ML-DFT-r2SCAN gives the In2AsP(10-1) surface (space group P2) (from the bulk band edges) an ionization potential of 5.18 eV.
ML-r²SCAN+rVV10 gives the (11-22) surface of Zr4Nb17In2Re6Os3 (space group P-6m2) a workfunction of 4.03 eV.
ML-HSE06 with spin–orbit coupling predicts that the Al0.25Ga0.75As0.5625Sb0.4375/InP interface grown on In0.5Al0.5As(001) (remark: this method failed a lab check) has a valence-band offset (first layer minus the second layer) of 0.69 eV.
an ML model of a dielectric-dependent hybrid with spin–orbit coupling predicts that LaAl0.75Sc0.25O3/LaAl0.5Sc0.5O3 on NdScO3(001) (remark: this method failed a lab check) has a conduction-band offset (second layer minus the first layer) of 0.36 eV.
ML-DFT-r2SCAN gives NaGdMo2O8 (space group I4_1/a) (300 K) an isotopically pure lattice thermal conductivity of 2.07 W/(m·K).
ML-DFT-r2SCAN gives La3YSn20 (space group I-42m) a shear modulus of elasticity of 22.4 GPa.
ML-DFT-r2SCAN predicts that Mo3W deposited on amorphous HfO2 (remark: a learned potential made the glass; this method failed a lab check) has an effective metal work function of 3.83 eV.
ML-DFT-r2SCAN gives LuHf4N5 (space group R-3m) a ρ(300 K) of 18.2 μΩ·cm.